formula, space group, system, theory, E_vac − E_F [eV]
Nb₂Te₃, Pnma, (013) facet, ML-DFT-PBEsol, 4.66